Estimates from a network trained on simulations (not calculations).

At the ML-r2SCAN+rVV10 level, a hexagonal niobium diselenide (0001)/hexagonal tungsten diselenide (0001) stack (remark: this method failed a lab check) shows an interface separation energy of 0.36 J m⁻². At the ML model of a learned potential level, amorphous titanium silicon magnesium oxide (Ti$_{0.46}$Si$_{0.46}$Mg$_{0.08}$O$_{1.92}$) shows a density of 3.02 g/cc.